Estimates for ideal, clean interfaces

I4/mcm Fe2B(101) on P-31m CaSb2O6(10-11) / ML-r2SCAN+rVV10 (remark: this method failed a lab check: work of separation) / interface separation energy 1.83 J m-2
orthorhombic TiGe$_{2}$(001)/orthorhombic Ge$_{2}$ON$_{2}$(100) / ML-r2SCAN+rVV10 (remark: this method failed a lab check: work of separation) / interface separation energy 2.75 J m-2
cubic FeNi$_{3}$(111)/fcc Pb(100) / ML-r2SCAN+rVV10 / interface separation energy 2.08 J m-2
NiAl(110) on BaSO4(100) (baryte structure) / ML-r2SCAN+rVV10 (remark: this method failed a lab check: a work of adhesion's change between two substrates) / work of interfacial separation per unit area 0.49 J m-2